Estimated by a model fitted to DFT

Compound; Functional; Work of separation [J m⁻²]
Fd3̄m Si(100) deposited on P3̄m1 BaMg₂P₂(0001); surrogate r2SCAN+rVV10; 1.33